Estimated by a model fitted to DFT

PtCoO₂(112̄0) [R3̄m] deposited on InPS₄(100) [I4̄] / ML-r²SCAN+rVV10 (remark: this method failed a lab check: work of separation) / work of separation per unit area 0.9 J m-2
BaGeF₆(101̄0) [R3̄m] deposited on InBr(010) [Cmcm] / ML-r²SCAN+rVV10 / work of separation per unit area 0.2 J m-2
R-3m Y2C(0001) on P-3m1 La2O2Se(01-11) / ML-r²SCAN+rVV10 (remark: this method failed a lab check: work of separation) / work of separation per unit area 1.3 J m-2
K(110) in contact with MoSi₂(001) / ML-r²SCAN+rVV10 (remark: this method has passed no lab check, and failed one on pairs that react) / interface separation energy 1 J m-2
TiSi₂(010) [Cmcm] deposited on LuRh₂(100) [Fd3̄m] / ML-r²SCAN+rVV10 / work of separation per unit area 4.7 J m-2
Pm-3m YZn(100) on Fd-3m HfW2(100) / ML-r²SCAN+rVV10 / work of separation per unit area 3.9 J m-2
Pm-3m CoAl(100) on Fd-3m CoCr2O4(110) / ML-r²SCAN+rVV10 (remark: this method failed a lab check: work of separation) / work of separation per unit area 2.7 J m-2
V₅Si₃(101) [I4/mcm] deposited on SrPd₅(112̄1) [P6/mmm] / ML-r²SCAN+rVV10 / work of separation per unit area 4.2 J m-2
Pa-3 PdSb2(100) on R-3m NaHoS2(0001) / ML-r²SCAN+rVV10 (remark: this method failed a lab check: work of separation) / work of separation per unit area 0.4 J m-2
Ga₂AsP(100) [P4̄m2] [zincblende (110)] deposited on InSb(100) [F4̄3m] / ML-r²SCAN+rVV10 / work of separation per unit area 0.7 J m-2
AlAs(110) [F4̄3m] deposited on SrZrO₃(001) [Pnma] / ML-r²SCAN+rVV10 / work of separation per unit area 1.9 J m-2
ZrTe₅(010) [Cmcm] deposited on V(110) [Im3̄m] / ML-r²SCAN+rVV10 / work of separation per unit area 1.9 J m-2
Y(0001) in contact with Pd₂Si(112̄1) / ML-r²SCAN+rVV10 (remark: this method has passed no lab check, and failed one on pairs that react) / interface separation energy 3.3 J m-2
ZnO(101̄0) [P6₃mc] deposited on MgCN₂(011̄2) [R3̄m] / ML-r²SCAN+rVV10 / work of separation per unit area 1.5 J m-2
Cu₂GeTe₃(010) [Imm2] deposited on NaAlF₄(010) [Cmcm] / ML-r²SCAN+rVV10 (remark: this method failed a lab check: work of separation) / work of separation per unit area 0.2 J m-2
V₅Si₃(101) [I4/mcm] deposited on RbI(110) [Fm3̄m] / ML-r²SCAN+rVV10 (remark: this method failed a lab check: work of separation) / work of separation per unit area 0.6 J m-2